Crystal, Symmetry, Method, ΔEf [eV/atom]
orthorhombic YCsO2, Cmcm, ML-r2SCAN, -2.85
Ba9Lu12Zn2Te2O35, P21/c, ML-r2SCAN, -3.13
Ti6AlBi, Amm2, ML-r2SCAN, -0.20
CoSnNbO6, P42nm, ML-r2SCAN+U+rVV10, -2.10
tetragonal Bi2ZnBa, P4/nmm, ML-r2SCAN+rVV10, -0.63
tetragonal MoScC, P4/nmm, ML-r2SCAN, -0.40
monoclinic Th4Na3Ge8C6O9, C2/c, ML-r2SCAN, -1.67
triclinic Mo7Co21Fe7Ga17Mn2Sc7, P1, ML-PBEsol, -0.33
orthorhombic CePbLiS3, Pnma, ML-r2SCAN, -1.61
tetragonal Al4CoCa2Ge2, I4/mmm, ML-r2SCAN, -0.54
HoCo4Cu, P-6m2, ML-r2SCAN, -0.09
tetragonal AcBaO2Br, I4mm, ML-r2SCAN+rVV10, -3.19
monoclinic CoDy16Pm47, Cm, ML-r2SCAN, 0.04
Sr2Ta2O7, Fd-3m, ML-HSE06, -3.09
monoclinic ordered In2.5Al0.5O2, C2/m, ML-r2SCAN, -1.54
triclinic Al6Be5O14, P1, ML-HSE06, -2.99
triclinic Nb4RhIn2Bi8TlO28, P1, ML-HSE06, -1.68
tetragonal MoNi2O5, P4mm, ML-r2SCAN+U, -1.46
HfReTiLa, Imm2, ML-r2SCAN, -0.06
orthorhombic Y4InCs19Te16F8, Amm2, ML-r2SCAN, -1.90
trigonal InMgSi, P-3m1, ML-r2SCAN, 0.04
monoclinic PbGe2Cu2, C2/m, ML-r2SCAN+rVV10, 0.11
tetragonal Sn3Mg5Si2As10, I-4, ML-r2SCAN+rVV10, -0.40
orthorhombic LaSc2Si3BPd5, Immm, ML-r2SCAN, -0.87